Surrogate-model predictions

Within ML-estimated r²SCAN+rVV10, P4/mmm FePt(101) on Fm-3m K2S(111) (remark: this method failed a lab check: work of separation) is found to have a separation work of 0.4 J/m2.
MgNb2O6(010) covered by LiPd(0001) was studied in ML-estimated r²SCAN+rVV10 (remark: this method failed a lab check: work of separation), where its separation work equals 1.7 J/m2.